Machine-learning estimates, not calculations

A single O interstitial directly beside an interstitial Cu atom in bulk hexagonal BN was studied in ML-estimated HSE06, where its binding energy evaluated at the conduction band's bottom equals 1.02 eV.
Within ML-HSE06, the first-neighbour pair formed by a single Na atom replacing Si and substitutional Sn on the Si site in α-quartz SiO2 is found to have a pair binding energy for a Fermi level at mid-gap of 0.45 eV.
The Na interstitial in the first coordination shell of one O atom in place of a host N atom in wurtzite GaN was studied in estimated HSE06, where its fixed-charge binding energy for O_N(+1) + Na_i(+1) + 2 e⁻ → O_N–Na_i(0) equals -0.22 eV.
Within ML-estimated HSE06, a complex of C occupying one Ga site and a single F atom replacing Sb at nearest-neighbour separation in zinc-blende GaSb is found to have an equilibrium binding energy at the valence band's top of 0.41 eV.
The B_C-Be_Si complex in 3C-SiC was studied in ML-estimated HSE06 (remark: shallow levels aren't counted), where its ε(+2/0) referenced to the valence band edge equals 0.46 eV.
Mo in interstitial configuration [+4] in GeO2 (α-quartz) was studied in estimated r2SCAN, where its long-range migration barrier equals 1.33 eV.
Within surrogate HSE06, a nearest-neighbor pair of W substituting for Zn and substitutional Sn on the Zn sublattice in ZnTe (space group F-43m) is found to have a binding energy with pair and constituents neutral of 0.23 eV.
The nearest-neighbour configuration of interstitial N and Hf on the Mg sublattice in rock-salt MgO was studied in ML-predicted HSE06, where its binding energy of the +4 complex equals -1.69 eV.